ML-r2SCAN gives Co3NiBe4 [Im-3m, #229] an E_f of -0.28 eV atom⁻¹.
ML-r2SCAN gives VRh6Si [P4/mmm] an E_f of -0.45 eV atom⁻¹.